Rough figures, taken from calculations and perturbed at random

With approximate hybrid DFT (HSE06), we obtain for the Cu-Sc pair (Cu_i–Sc_Hf) in m-hafnium oxide a (+/2+) defect level above the top of the valence band of 0.45 eV.